Calculated results with some random noise added

Q: What does approximate HSE06 give for a F–Sn defect pair (FO–SnGa) in monoclinic gallium(III) oxide?
A: The binding energy for E<sub>F</sub> at midgap (positive means attraction) is -0.72 eV.

Q: What does approximate HSE06 give for a S–C defect pair (S<sub>Si</sub>–C<sub>i</sub>) in silicon (remark: S_Si–C_i can rearrange into a lower defect)?
A: The binding energy for S<sub>Si</sub><sup>•</sup> + C<sub>i</sub><sup>×</sup> -> (S<sub>Si</sub>–C<sub>i</sub>)<sup>•</sup> (positive means attraction) is 1.7 eV.